Estimated by a model fitted to DFT

{"formula": "α-alumina", "sg": "R3̄c, rhombohedral", "case": "lithium incorporated on the aluminum sublattice next to a lithium interstitial defect", "xc": "surrogate HSE06", "binding energy (positive if they attract) (Li_Al(0) + Li_i(+1) → Li_Al–Li_i(+1)) [eV]": 0.79}
{"formula": "baddeleyite-type hafnium oxide", "case": "rhenium incorporated on the hafnium sublattice next to tungsten incorporated on the hafnium sublattice", "xc": "estimated HSE06", "remark": "shallow levels aren't counted", "transition level above valence band (+4/+3) [eV]": 2.17}
{"formula": "3C-silicon carbide", "sg": "F4̄3m, cubic", "case": "chlorine interstitial defect next to a sodium interstitial defect", "xc": "ML-predicted HSE06", "binding energy (positive if they attract) (Fermi level at the valence band's top) [eV]": 0}